These calculated values have been blurred a little, so none is exact

baddeleyite-type HfO2, complex of a La atom occupying a Hf site and a Cu_i interstitial | approximate HSE06 | transition level above valence band (+2/+1): 0.75 eV
wurtzite AlN (space group P63mc), nearest-neighbour configuration of one Hf atom in place of a host Al atom and the Ge_Al substitutional defect | approximate HSE06 | transition level below conduction band (0/-1): 0.72 eV